Estimated by a model fitted to DFT

estimated r²SCAN predicts that W_i diffusion in silicon (Si) (2+ charge state) has a migration barrier of 1.63 eV.